Estimated by a model fitted to DFT

[surrogate r2SCAN+rVV10] Ga(010)–Mo2C(101) interface (remark: this method has passed no lab check, and failed one on pairs that react): work of interfacial separation per unit area = 3 J/m²
[surrogate r2SCAN+rVV10] Au(110) [Fm-3m]/MoTe2(0001) [P6_3/mmc] junction (remark: this method failed a lab check: work of separation): interface separation energy = 0.9 J/m²
[surrogate r2SCAN+rVV10] ScF3(110) [Pm-3m]/CuCrO2(1-102) [R-3m] junction: interface separation energy = 0.9 J/m²
[surrogate r2SCAN+rVV10] TiSb2(101) [I4/mcm]/BaMg2Bi2(0001) [P-3m1] junction (remark: this method failed a lab check: work of separation): interface separation energy = 0.9 J/m²
[surrogate r2SCAN+rVV10] Ag2ZnSnS4(001) [I-42m]/InS(100) [Pnnm] junction: interface separation energy = 0.3 J/m²
[surrogate r2SCAN+rVV10] Zr(0001)–WSi2(001) interface (remark: this method has passed no lab check, and failed one on pairs that react): work of interfacial separation per unit area = 4.3 J/m²
[surrogate r2SCAN+rVV10] HfIr3(100) [Pm-3m]/Ni(110) [Fm-3m] junction: interface separation energy = 4.7 J/m²
[surrogate r2SCAN+rVV10] Pm-3m LaSn3(110) on P4/mbm V3B2(201): interface separation energy = 2.4 J/m²
[surrogate r2SCAN+rVV10] Er2O2Se(01-11) [P-3m1]/InF3(01-12) [R-3c] junction: interface separation energy = 1.2 J/m²
[surrogate r2SCAN+rVV10] Mg(0001)–ScN(001) interface (remark: this method failed its lab check): work of interfacial separation per unit area = 1 J/m²
[surrogate r2SCAN+rVV10] TmAu(100) [Pm-3m]/LaVO4(001) [P2_1/c] junction (remark: this method failed a lab check: work of separation): interface separation energy = 2.1 J/m²
[surrogate r2SCAN+rVV10] Mo3Ge(111) [Pm-3n]/TbN(100) [Fm-3m] junction (remark: this method failed a lab check: work of separation): interface separation energy = 2.8 J/m²
[surrogate r2SCAN+rVV10] Lu(0001) [P6_3/mmc]/AlP(110) [F-43m] junction (remark: this method failed a lab check: work of separation): interface separation energy = 2.3 J/m²
[surrogate r2SCAN+rVV10] ScAlO3(001) [Pnma]/ZrS3(001) [P2_1/m] junction: interface separation energy = 0.4 J/m²
[surrogate r2SCAN+rVV10] TiAl3(101) [I4/mmm]/B(11-20) [R-3m] junction (remark: this method failed a lab check: work of separation): interface separation energy = 3.5 J/m²
[surrogate r2SCAN+rVV10] LaSe(100) [Fm-3m]/Co(10-11) [P6_3/mmc] junction: interface separation energy = 2.2 J/m²